Machine-learning estimates, not calculations

Calculations on P4/nmm TaMoN(001) on P41212 Ti5Si4(101) with estimated r2SCAN+rVV10 yield a separation work of 2.36 J m-2.

With estimated r2SCAN+rVV10, we obtain for P63/mmc MnAs(10-10) on Fm-3m Al(100) a separation work of 1.55 J m-2.

Calculations on Ti₃SiC₂(0001)/cubic HfO₂(111) with estimated r2SCAN+rVV10 (remark: this method failed a lab check: work of separation) yield a separation work of 2.43 J m-2.

With estimated r2SCAN+rVV10, we obtain for I4/mcm Ta2B(101) on Fm-3m CaS(100) (remark: this method failed a lab check: work of separation) a separation work of 1.3 J m-2.

With estimated r2SCAN+rVV10, we obtain for Ir₃Si(001)/LuPd(100) a separation work of 5.14 J m-2.

Calculations on ScNiSb(110)/ThOTe(001) with estimated r2SCAN+rVV10 yield a separation work of 0.92 J m-2.

Calculations on Fm-3m ThN(111) on P63/mmc Be(0001) with estimated r2SCAN+rVV10 yield a separation work of 3.19 J m-2.

Calculations on α-W(100)/TaB(001) with estimated r2SCAN+rVV10 yield a separation work of 6.12 J m-2.

With estimated r2SCAN+rVV10, we obtain for ZrH₂(112)/cubic PbTiO₃(110) (remark: this method failed a lab check: work of separation) a separation work of 2.36 J m-2.

Calculations on ErMg(111)/Si(100) with estimated r2SCAN+rVV10 (remark: this method failed a lab check: work of separation) yield a separation work of 3.19 J m-2.

Calculations on LaOCl(001)/cubic CdS(110) with estimated r2SCAN+rVV10 yield a separation work of 0.4 J m-2.

Calculations on Fm-3m Pb(111) on P6/mmm TaB2(10-11) with estimated r2SCAN+rVV10 yield a separation work of 1.4 J m-2.

With estimated r2SCAN+rVV10, we obtain for ErNiSb(110)/CdTe(110) a separation work of 1.45 J m-2.

With estimated r2SCAN+rVV10, we obtain for Fddd TiSi2(001) on Fm-3m Co2FeAl(100) a separation work of 4.46 J m-2.

With estimated r2SCAN+rVV10, we obtain for Pnnm Pd2B(010) on P6422 TaSi2(10-11) a separation work of 2.96 J m-2.

With estimated r2SCAN+rVV10, we obtain for Si₂N₂O(010)/CaBr₂(110) a separation work of 0.66 J m-2.